{"formula": "monoclinic ordered Sr0.5Ca0.5GeN2", "sg": "P21", "xc": "ML-r²SCAN", "static εr": 14}
{"formula": "tetragonal Na3IrO4", "sg": "P4122", "xc": "ML-r²SCAN", "valence-band hole effective mass [m₀]": 21}
{"formula": "rhombohedral LiTi3S6", "sg": "R-3", "case": "(0001) facet", "xc": "ML-RPBE", "DFT (RPBE) adsorption energy for N* [eV]": 1.5}
{"formula": "cubic YPt3 (110) on cubic SrTiO3 (110)", "xc": "ML-r2SCAN+rVV10 with HSE06 band edges", "remark": "this method failed a lab check", "barrier height ΦBn [eV]": 0.3}
{"formula": "tetragonal PtPd3Ba2", "sg": "P4/mmm", "xc": "ML-GGA-PBEsol", "G-modulus [GPa]": 26}
{"formula": "triclinic La6Al7N13", "sg": "P1", "xc": "ML-r2SCAN+rVV10", "bulk modulus B0 [GPa]": 140}
{"formula": "cubic Ra2CrPaO6", "sg": "Fm-3m", "xc": "ML-HSE", "ion-clamped dielectric constant": 4.5}
{"formula": "BaAuSi", "sg": "P213", "case": "neutral Si vacancy, Si-rich", "xc": "ML-r²SCAN", "E_form [eV]": 1.7}
{"formula": "orthorhombic Ti26Al3Ge28", "sg": "Pmm2", "xc": "ML-r²SCAN", "enthalpy of formation [eV per atom]": -0.6}
{"formula": "monoclinic BaNi3F6", "sg": "C2/m", "case": "(201) facet, from the bulk band edges", "xc": "ML-r2SCAN+U", "valence band maximum below the vacuum level [eV]": 5.3}
{"formula": "glassy hafnium-nitrogen-oxygen-hydrogen (26 at.% Hf, 28 at.% N, 7 at.% O and 39 at.% H, mass density 2.510 g cm⁻³)", "xc": "ML-r2SCAN+rVV10", "remark": "a learned potential made the glass", "energy of formation from the elements [eV per atom]": -1.3}
{"formula": "orthorhombic Hf3Sn2O10", "sg": "Cmm2", "xc": "ML-r²SCAN", "electronic contribution to the dielectric constant from r2SCAN": 4.2}
{"formula": "orthorhombic Nb2B3Sb", "sg": "Cmmm", "xc": "ML-r²SCAN", "estimated bandgap [eV]": 0.0}
{"formula": "Pm-3m VIr3(100) on Fm-3m RbI(100)", "xc": "ML-r2SCAN+rVV10 with HSE06 band edges", "remark": "this method failed a lab check", "barrier height ΦBn [eV]": 1.4}
{"formula": "orthorhombic NiCo3N2", "sg": "Imm2", "case": "(132) facet", "xc": "ML-r²SCAN", "electron work function [eV]": 4.8}
{"formula": "glassy Si15.8Al12.9B8.1O63.2", "xc": "ML-r2SCAN+rVV10", "remark": "a learned potential made the glass", "density ρ [g/cc]": 2.3}